Formula	Functional	Energy per unit interface area [J/m2]
Gd on GaN(0001)	ML-r²SCAN	-3.00
TiAl on AlSb(001)	ML-r²SCAN	0.92
ZnO (10-10) covered by TaNi2	ML-r²SCAN	0.79
AlP (001) covered by TiNi3	ML-r²SCAN	1.00
diamond (111) covered by ZrGe2	ML-r²SCAN	2.72
TaPd3 on α-Ga2O3(0001)	ML-r²SCAN	0.81
Si (110) covered by ErBi, with interfacial P	ML-r²SCAN	0.63
Si (111) covered by TaCr2, with interfacial W	ML-r²SCAN	0.73
Ti2N on In2AsP(110)	ML-r²SCAN	0.74
c-BN (110) covered by CuS	ML-r²SCAN	3.44
O-terminated diamond (111) covered by NiGe	ML-r²SCAN	-2.21
ZnO (0001) covered by Sr5Si3	ML-r²SCAN	-1.98
β-Ga2O3 (-201) covered by W5Si3	ML-r²SCAN	0.64
O-terminated diamond (110) covered by Re	ML-r²SCAN	0.67
c-BN (001) covered by HfSi	ML-r²SCAN	2.90
CdS (10-10) covered by Zr3Si2	ML-r²SCAN	-0.42
HfRh3 on GaP(110)	ML-r²SCAN	0.03
ZrW2 on Si(001), with segregated Sc	ML-r²SCAN	-0.12
diamond (110) covered by PdSb	ML-r²SCAN	4.46
AlGaAs2 (110) covered by MoIr	ML-r²SCAN	1.19
CdS (0001) covered by VP4	ML-r²SCAN	0.92
diamond (110) covered by PdSi	ML-r²SCAN	3.92
Sr on In2AsP(001)	ML-r²SCAN	-3.03
Ge (110) covered by NbCo2Ga	ML-r²SCAN	1.43